Estimates, from a fitted model

Table. ML-estimated atomic volume [Å³].
Ni2As3H3PbO9 (space group R3m) = 12.1
tetragonal Na4Fe3F12 (space group I4_1/amd, no. 141) = 12.5
LiH2.88Cl0.12As2O7 = 10.6
Na3Cu2Bi41 = 32
FeHWSeO7 = 12.7
Rb2NaCoMg6N6 = 15.3
BiSeBr0.92Cl0.08 = 29
La3In4Br = 29
KMnC6Ag3O6 = 15.1
cubic In0.8Al0.2Sb (space group F-43m, no. 216) = 33
Sr14Au8Ge3 = 31
MgNb = 19.4
Cd2K2O12Se3 = 15.3
Ga0.08Nb3Al0.92 = 17.4
Ge3Pt2 = 17.1
SrSe2O5 = 16.0